At the ML-HSE06 level, Zr(La) in LaAgSe2 (P212121) (remark: further charges may be stable) shows an acceptor ionization energy (0/-) of 1.93 eV.

At the ML-HSE06 level, F(O) in LuYO2(O2) (Cm) (remark: further charges may be stable) shows an acceptor ionization energy (0/-) of 2.11 eV.

According to ML-DD-RSH-CAM, V(O) in Hf8O13Se3 (P1) (remark: further charges may be stable) has an acceptor ionization energy (0/-) of 2.84 eV.

According to ML-r²SCAN+rVV10 with HSE06 band edges, Si(P) in InP (F-43m) (remark: further charges may be stable) has an acceptor ionization energy (0/-) of 0.16 eV.